Surrogate-model predictions

Cl on C's site next to Ta on C's site in 4H-SiC was studied in ML-estimated HSE06, where its binding energy of the pair in charge state +1 equals 0.6 eV.

Within ML-HSE06, a complex of substitutional Sr on the Al site and N occupying one O site at nearest-neighbour separation in α-Al2O3 is found to have a binding energy associated with N_O(+1) + Sr_Al(-1) → N_O–Sr_Al(0) of 1.58 eV.

In at an Al site next to an extra, interstitial H atom in w-AlN was studied in ML-HSE06, where its binding energy (Fermi level at the conduction band's bottom) equals 0.19 eV.

Within surrogate HSE06, a Be_i interstitial beside a V_O vacancy in monoclinic ZrO2 is found to have a pair binding energy at total charge -1 of 1.22 eV.

Within estimated HSE06, the Ti_Si-Zn_Si pair in diamond cubic Si [Fd-3m] is found to have a binding energy at E_F = mid-gap of 0.58 eV.

P on Hf's site next to interstitial H in monoclinic HfO2 was studied in ML-estimated HSE06, where its binding energy evaluated at the conduction band's bottom equals 0.53 eV.

Within surrogate HSE06, Lu on Si's site next to P on Si's site in zinc-blende SiGe [F-43m] (an ordered alloy) is found to have a binding energy when E_F lies at the valence band's top of 0.17 eV.

Within ML-predicted HSE06, C on As's site next to P on Ga's site in zinc-blende GaAs [F-43m] is found to have a binding energy (positive if they attract) (C_As(-1) + P_Ga(+2) → C_As–P_Ga(+1)) of 0.71 eV.

An As atom occupying a S site paired with a Mg atom occupying a Mo site in molybdenite (MoS2) [P63/mmc] was studied in ML-predicted HSE06, where its binding energy (positive if they attract) (As_S(-1) + Mg_Mo(-2) → As_S–Mg_Mo(-3)) equals -0.51 eV.

Mg substituting for Hf paired with a N_i interstitial in Hf0.5Zr0.5O2 in hafnia's polar orthorhombic form, with Hf and Zr in alternate (001) planes was studied in estimated HSE06, where its binding energy of the +1 complex equals 2.39 eV.

Substitutional N on the O site and one Sr atom in place of a host Be atom on neighbouring sites in wurtzite BeO [P63mc] was studied in estimated HSE06, where its binding energy of the neutral pair equals 0.7 eV.

A Lu_Ga substitution beside substitutional C on the N sublattice in wurtzite GaN [P63mc] was studied in ML-HSE06, where its charge-neutral pair binding energy equals 0.16 eV.